ML-r²SCAN gives rhombohedral Rb2NaAlF6 [R-3m] an electron polaron binding energy of 192 meV.